monoclinic barium orthogermanate [P2₁/c], paired Ba-on-Ge and Ge-on-Ba antisites, charge: 0 | ML-r2SCAN | energy cost of swapping two nearby atoms: 6.34 eV
cubic ZrPt₂ [Fd-3m], paired Pt-on-Zr and Zr-on-Pt antisites, charge: 0 | ML-r2SCAN | energy cost of swapping two nearby atoms: 1.91 eV
Mo3Ni2Pt4 [C2/m], Ni and Pt on each other's sites, charge: 0 | ML-r2SCAN | energy cost of swapping two nearby atoms: 0.00 eV
rhombohedral Ca₃Sc(BO₃)₃ [R-3], paired Sc-on-Ca and Ca-on-Sc antisites, charge: 0 | ML-r2SCAN | energy cost of swapping two nearby atoms: 1.00 eV
orthorhombic VNiGe [Pnma], paired Ni-on-V and V-on-Ni antisites, charge: 0 | ML-r2SCAN | energy cost of swapping two nearby atoms: 1.57 eV
Ho4GeO8 [C2/m], Ho and Ge on each other's sites, charge: 0 | ML-r2SCAN | energy cost of swapping two nearby atoms: 2.40 eV
Pb2CaTeO6 [C2/c], Ca and Pb on each other's sites, charge: 0 | ML-r2SCAN | energy cost of swapping two nearby atoms: 0.35 eV
monoclinic Cd₇MnTe₈ [C2/c], paired Cd-on-Mn and Mn-on-Cd antisites, charge: 0 | ML-r2SCAN+rVV10 | energy cost of swapping two nearby atoms: 0.02 eV
cubic La₄Rh₇Ge₆ [Im-3m], paired Ge-on-Rh and Rh-on-Ge antisites, charge: 0 | ML-r2SCAN | energy cost of swapping two nearby atoms: 1.65 eV
Ca2MnGaRuO7 [P-1], Mn and Ca on each other's sites, charge: 0 | ML-r2SCAN+U | energy cost of swapping two nearby atoms: 1.67 eV
tetragonal Sc₃InAl₂ [P4/mmm], paired Al-on-Sc and Sc-on-Al antisites, charge: 0 | ML-r2SCAN | energy cost of swapping two nearby atoms: 1.28 eV
triclinic Gd₃CaO₇ [P-1], paired Ca-on-Gd and Gd-on-Ca antisites, charge: 0 | ML-r2SCAN | energy cost of swapping two nearby atoms: 0.30 eV